Estimates for ideal, clean interfaces

| Formula | Theory | Remark | Work of separation [J/m²] |
|---|---|---|---|
| Co(0001) on a Sr-terminated SrMoO3(001) (cubic perovskite structure) substrate | ML-r²SCAN+rVV10 | this method has passed no lab check, and failed one on pairs that react | 1.45 |